Surrogate-model predictions (not first-principles results):

ML-r2SCAN meta-GGA gives a single niobium impurity atom in hexagonal Ru [P63/mmc, no. 194] a solution enthalpy referenced to the pure solute element of -0.55 eV.

ML-r2SCAN meta-GGA gives a single antimony impurity atom in Nb a solution enthalpy referenced to the pure solute element of -1.06 eV.

ML-r2SCAN meta-GGA predicts that a dilute O solute in In [Fm-3m] has a solution enthalpy referenced to the pure solute element of -0.97 eV.

ML-r2SCAN meta-GGA gives a single strontium impurity atom in cubic V [Fm-3m, no. 225] a solution enthalpy referenced to the pure solute element of 4.72 eV.